Neural-network predictions for materials that may not exist:

- Ca8SnN4 (I4/m): ML-r2SCAN estimated energy band gap 0.00 eV